Surrogate-model predictions for known or invented materials (not simulated directly)

SiAs8Se13 (R3m) / ML-r2SCAN+rVV10 / ΔEf: -0.10 eV/atom
Y4As3 (I-43d) / ML-r2SCAN, quasi-harmonic to first order / r²SCAN orientation-averaged coefficient of linear thermal expansion at 300 K: 13.1 ppm/°C
Y2GeTe4 (I-42d) / ML-DFT-HSE06 / estimated band-gap energy: 1.22 eV
BaZnS2 (Pmn2_1), sulfur on the barium site / ML-DFT-HSE06 (remark: further charges may be stable) / charge-state transition level (+1/0) referenced to the VBM: 0.50 eV
MgZn3SiAl3P3O18 (P-6c2) / ML-DFT-HSE06 / estimated band-gap energy: 5.73 eV
NdErNi (Cmcm) / ML-DFT-r2SCAN (remark: 4f levels left out) / estimated band-gap energy: 0.00 eV
melt-quenched amorphous Te0.63In0.37 / ML-r2SCAN with HSE06's shift (remark: a learned potential made the glass; this method failed a lab check) / estimated E_Tauc: 0.90 eV
Sc4AlO3 (P6_3/mmc), neutral scandium vacancy defect, scandium-rich environment / ML-DFT-r2SCAN / E_form: 1.21 eV